Predictions of a model fitted to DFT (not simulated directly):

| crystal | space group | case | method | solution energy E_sol (elemental solute reference) [eV] |
|---|---|---|---|---|
| aluminum | P6₃/mmc, hexagonal | dilute solid solution of silver | ML-r²SCAN | 0.3 |
| manganese | I4̄3m, cubic | dilute solid solution of tungsten | ML-r²SCAN | 0.3 |